Calculated results with some random noise added

α-quartz silicon dioxide [P3₂21, no. 154], substitutional Hf on the Si site paired with substitutional Hf on the Si site by approximate DFT-HSE06 → E_bind for (Hf_{Si}–Hf_{Si})⁺¹ from Hf_{Si}⁰ + Hf_{Si}⁰ + h⁺ (energy cost of separating the pair) 0.06 eV
4H-carborundum, substitutional Cl on the C site paired with substitutional P on the C site by approximate DFT-HSE06 → E_bind for (Cl_{C}–P_{C})⁰ from Cl_{C}⁻¹ + P_{C}⁺¹ (energy cost of separating the pair) 0.03 eV
monoclinic HfO2 [P21/c], Ca on Hf's site next to N on O's site by approximate DFT-HSE06 → E_bind for (Ca_{Hf}–N_{O})⁺² from Ca_{Hf}⁻² + N_{O}⁺⁴ (energy cost of separating the pair) 2.34 eV
gallium(III) nitride, substitutional In on the Ga site paired with a N monovacancy by approximate DFT-HSE06 → E_bind for neutral pair from neutral constituents (energy cost of separating the pair) 1.61 eV
ordered Hf₀.₅Zr₀.₅O₂ [Pc, no. 7], substitutional F on the O site paired with substitutional Si on the Hf site, ordered alloy by approximate DFT-HSE06 (remark: some electrons of Si_Hf(-2) may be the host's own) → E_bind for (F_{O}–Si_{Hf})⁻¹ from F_{O}⁺¹ + Si_{Hf}⁻² (energy cost of separating the pair) 0.28 eV
indium gallium zinc oxide [P2/m, no. 10], substitutional Mg on the Zn site paired with substitutional Sn on the Ga site, ordered alloy by approximate DFT-HSE06 → E_bind for Fermi energy at the valence band edge (energy cost of separating the pair) -0.2 eV
elemental silicon, substitutional Ga paired with substitutional Zn by approximate DFT-HSE06 → E_bind for (Ga_{Si}–Zn_{Si})⁰ from Ga_{Si}⁻¹ + Zn_{Si}⁺¹ (energy cost of separating the pair) 1.47 eV
gallium(III) arsenide, substitutional Cu on the Ga site paired with substitutional N on the As site by approximate DFT-HSE06 → E_bind for (Cu_{Ga}–N_{As})⁻² from Cu_{Ga}⁻² + N_{As}⁰ (energy cost of separating the pair) 0 eV
A-type lanthanum(III) oxide, substitutional Si on the La site paired with an O monovacancy by approximate DFT-HSE06 → E_bind for (Si_{La}–V_{O})⁺² from Si_{La}⁺¹ + V_{O}⁺¹ (energy cost of separating the pair) 0.46 eV